Formula  Space group  Method  Formation energy from the elements [eV atom⁻¹]
Li₂FeO₂  Immm, orthorhombic  ML-r²SCAN+U  -1.80